Estimates for ideal, clean interfaces

Formula	Method	Remark	Work of separation [J/m²]
film of Be(0001) on LiYF4(112)	ML-predicted r2SCAN+rVV10	this method failed a lab check: a work of adhesion's change between two substrates	0.61
P-31c Ti6O(10-10)/Fddd TiSi2(111) interface	ML-predicted r2SCAN+rVV10	-	4.17
Ce(111) on WB(112) (α-MoB structure)	ML-predicted r2SCAN+rVV10	this method has passed no lab check, and failed one on pairs that react	3.49
film of Pd(001) on YF3(010)	ML-predicted r2SCAN+rVV10	this method failed a lab check: a work of adhesion's change between two substrates	0.51
P6/mmm BaAg5(0001) on P6/mmm HfB2(0001)	ML-predicted r2SCAN+rVV10	-	3.36
I41/amd Sn(110)/I-42d CdSnP2(101) interface	ML-predicted r2SCAN+rVV10	this method failed a lab check: work of separation	0.97
Fm-3m TaC(100)/Pbcn V2C(111) interface	ML-predicted r2SCAN+rVV10	-	3.37
P63/mmc Nb2GaC(10-10)/Pm-3m SrHg(110) interface	ML-predicted r2SCAN+rVV10	-	1.5
P42/mnm RuO2(110)/P21/m Zn3Mo2O9(101) interface	ML-predicted r2SCAN+rVV10	this method failed a lab check: work of separation	1.15
Fm-3m Pd(111)/Pm-3m Ni3Ge(110) interface	ML-predicted r2SCAN+rVV10	-	4.16
P63/mmc Os(10-10)/P63/mmc Re(10-10) interface	ML-predicted r2SCAN+rVV10	-	7.63
P-6m2 WN(10-10)/R-3m HgIn(01-12) interface	ML-predicted r2SCAN+rVV10	-	0.9
Pm-3m TbZn(110)/C2/m Ni3Sn4(001) interface	ML-predicted r2SCAN+rVV10	-	2.27
Pnma ZrGe(010)/Pbam Y4C5(110) interface	ML-predicted r2SCAN+rVV10	-	2.17
R-3m GaGeTe(0001) on P-421m BaS3(101)	ML-predicted r2SCAN+rVV10	-	0.28
I4/mcm Ta5Si3(110)/I41/a HfGeO4(001) interface	ML-predicted r2SCAN+rVV10	this method failed a lab check: work of separation	2.47
P-4m2 Si3Ge(210) [diamond structure (310)]/P-3m1 CaMg2N2(10-11) interface	ML-predicted r2SCAN+rVV10	-	1.88
Pmmn Cu3Ge(001)/Pmmn Cu3Al(021) interface	ML-predicted r2SCAN+rVV10	-	3.12
P6/mmm YSi2(10-11)/P21/c MoO2(10-1) interface	ML-predicted r2SCAN+rVV10	-	1.53
P-6m2 WN(10-10)/Pm-3m SrMg(110) interface	ML-predicted r2SCAN+rVV10	-	2.09
Fd-3m LuRh2(100)/Fd-3m LaRu2(100) interface	ML-predicted r2SCAN+rVV10	-	4.33
Pa-3 PdSb2(110)/Fm-3m NiSi2(111) interface	ML-predicted r2SCAN+rVV10	-	1.7
I4/mcm CuAl2(211)/Pnma YCuS2(100) interface	ML-predicted r2SCAN+rVV10	this method failed a lab check: work of separation	0.94
Pm-3m ScPt(110)/Pnnm In4Te3(010) interface	ML-predicted r2SCAN+rVV10	this method failed a lab check: work of separation	0.83
C2/m Nb6C5(021)/Pm-3m PrMg(100) interface	ML-predicted r2SCAN+rVV10	-	3.19
P63/mmc Ta2AlC(0001)/I41/amd HfSiO4(101) interface	ML-predicted r2SCAN+rVV10	this method failed a lab check: work of separation	1.84
P42/mnm TaO2(110)/P63/mmc TiSe(10-10) interface	ML-predicted r2SCAN+rVV10	-	1.75
Fm-3m SrF2(110)/Fm-3m PbS(110) interface	ML-predicted r2SCAN+rVV10	-	0.61
Cmc21 Cs2S3(110)/R-3m KHoS2(0001) interface	ML-predicted r2SCAN+rVV10	-	0.51
Fd-3m YNi2(111)/I4/mcm Ta2Si(112) interface	ML-predicted r2SCAN+rVV10	-	4.44
Pnma PtSi(100)/Pnma SrGd2O4(100) interface	ML-predicted r2SCAN+rVV10	this method failed a lab check: work of separation	1.8
film of RuAl(110) on Na2O(111)	ML-predicted r2SCAN+rVV10	this method failed a lab check: a work of adhesion's change between two substrates	0.59